Estimated by a model fitted to DFT

Compound	Case	Theory	Migration energy [eV]
garnet Y3Al5O12	interstitial C atom carrying total charge -2	surrogate HSE06	1.41